All results below come from a machine-learned surrogate that estimates what the named method would give; none is a calculation or measurement. Some random noise has been added.

We report the estimated r2SCAN segregation energy (final minus initial energy as the dopant leaves the semiconductor interior for the best interface site) for amorphous SiO2 on Ge(001) with the S_Ge substitutional defect at the interface (remark: an idealized interface; a learned potential made the glass) as -1.48 eV.
Q: What is the estimated r2SCAN energy of segregation (dopant at the optimal interface site minus dopant in the semiconductor) for Nb5Si3 (relaxed from COD 1528784) on Ge(001) with the Si_Ge substitutional defect at the interface (remark: an idealized interface)? A: -0.5 eV.
For an extra Ru atom between lattice sites placed at the PtGe2-on-Ge(111) interface (remark: an idealized interface), the estimated r2SCAN segregation energy per dopant atom is -2.4 eV.
Within the estimated r2SCAN approximation, the segregation energy (minimum dopant energy over interface sites minus its energy within the semiconductor) for interstitial Na located at the Ge(111)/Gd3Si5 (AlB2 type with ordered vacancies) boundary (remark: an idealized interface) takes the value -0.5 eV.
If you need the bulk-to-interface transfer energy (dopant energy at the best interface site minus that in the semiconductor) for interstitial C at the interface between Tl and SiGe(110) (remark: an idealized interface), estimated r2SCAN gives -1.21 eV.
We consider the W_i defect at an interface site in the Be5Au (relaxed from COD 1510596)/Si(110) stack (remark: an idealized interface), for which the estimated r2SCAN dopant segregation energy is -1.9 eV.
In the case of the Mg_Si substitutional defect at the interface of PtSi on SiGe(110) (remark: an idealized interface), the interface segregation energy from estimated r2SCAN is about -2.5 eV.
Entry for an extra vanadium atom between lattice sites at the boundary between Si(001) and a film of amorphous HfO2 (remark: an idealized interface; a learned potential made the glass): estimated r2SCAN segregation energy (dopant energy at the best interface site minus that inside the semiconductor) = about -0.28 eV.
In this work, the segregation energy (negative when the best interface site is more stable than a site inside the semiconductor) for the Cl interstitial at the interface that Si(001) forms with V3Ge (relaxed from COD 1538974) (remark: an idealized interface) at the estimated r2SCAN level is about -0.1 eV.
